| compound | space group | theory | ρ·λ [×10⁻¹⁶ Ω m²] |
|---|---|---|---|
| BaCaTi₁₀Ag₁₄ intermetallic | P4/mbm | ML-r2SCAN | 24 |
| MgAg₃Pt₂ intermetallic | P4/mmm | ML-r2SCAN | 12 |
| Zr₆AsRh | I4/mmm | ML-r2SCAN | 17 |
| Sc4SnAs2Bi | P-6m2 | ML-r2SCAN | 26 |
| Ba3ScZn2Ir | Fd-3m | ML-r2SCAN | 35 |
| LaPdAuGe₂ (lanthanum palladium gold germanide) | I4̄m2 | ML-r2SCAN | 14 |
| Hf2Ni3Si4 | Pbcn | ML-r2SCAN | 24 |
| ZnGa₃Al₁₂ intermetallic | P4/mmm | ML-r2SCAN | 7 |